Sm4SiSn3Au4 in P63mc
functional: ML-r2SCAN meta-GGA
formation energy: -0.89 eV per atom

InGaAs (In content 43.75%)/In0.0625Ga0.9375P0.75Sb0.25 heterojunction, strained to GaP (001)
functional: ML-HSE06 + SOC
remark: this method failed a lab check
hole barrier from the first layer into the second: 0.08 eV

Cs2(NH3)H2 in Cm, no. 8
functional: ML-r2SCANh
electronic permittivity: 2.52

HgCdS (Hg content 6.25%)/AlGaSb (Al content 50%) heterojunction, strained to InAs0.8125P0.1875 (001)
functional: ML-HSE06 + SOC
remark: this method failed a lab check
electron barrier from the first layer into the second: 1.10 eV

titanium lead zirconium tantalum oxide glass (Pb/(Ti+Pb+Zr+Ta) = 0.19, Zr/(Ti+Pb+Zr+Ta) = 0.14, Ta/(Ti+Pb+Zr+Ta) = 0.14)
functional: ML-r2SCAN meta-GGA
remark: a learned potential made the glass
static dielectric constant: 26.9

Mg3Hg2Te4Se in P-1
functional: ML-HSE06 hybrid DFT
electronic permittivity: 6.58

Li4Mn3O8 in C2/m, no. 12
functional: ML-r2SCAN+U
shear modulus: 76 GPa

Ca(111) on top of RuSi(110)
functional: ML-r2SCAN+rVV10
remark: this method failed a lab check
work of separation: 2.37 J/m²

LaAl3N4 in P3_121, no. 152
functional: ML-r2SCAN meta-GGA
shear modulus: 98 GPa

Ba4La2CoIr2 in Pmmm, no. 47
functional: ML-r2SCAN meta-GGA
estimated band gap: 0.00 eV

β-Al0.75In0.5Ga0.75O3/β-(Al0.125Ga0.875)2O3 heterojunction, strained to β-In0.25Ga1.75O3 (−201)
functional: an ML model of a dielectric-dependent hybrid + SOC
remark: this method failed a lab check
hole barrier from the first layer into the second: 0.20 eV

Tl2HgSbSe4 in I-42m, no. 121
functional: ML-r2SCAN+rVV10
remark: without LO-TO splitting
highest zone-center phonon frequency: 224 cm⁻¹

hafnium silicon niobium oxide glass (Si/(Hf+Si+Nb) = 0.3, Nb/(Hf+Si+Nb) = 0.25)
functional: ML-r2SCAN+rVV10
remark: a learned potential made the glass
density: 5.74 g/cm³

U2AlSi2 in C222
functional: ML-r2SCAN meta-GGA
shear modulus: 61 GPa

(0001) CrHfSbO6 surface in P-31c, no. 163
functional: ML-r2SCAN+U
surface energy: 1.38 J/m²

(210) Li2HgPb surface in Fm-3m, no. 225
functional: ML-r2SCAN+rVV10
work function: 3.66 eV